Surrogate-model predictions

Formula	Theory	Work of separation W$_{sep}$ [J/m^2]
YRh$_2$ (111) grown on Co$_2$MnSi (111)	estimated r2SCAN+rVV10	3.7
ScB$_2$ (10-11) grown on VTc (100)	estimated r2SCAN+rVV10	4.65